Surrogate-model predictions

4H-SiC (P63mc), nearest-neighbour pair of Ag substituting for C and Sn on the Si sublattice
functional: ML-estimated HSE06
remark: shallow levels aren't counted
-2/-3 thermodynamic level (from VBM): 2.8 eV

monoclinic HfO2, complex of Si substituting for Hf and the Mo-on-Hf substitution at nearest-neighbour separation
functional: surrogate HSE06
remark: shallow levels aren't counted
thermodynamic charge transition level (0/-1) from the valence band: 4.51 eV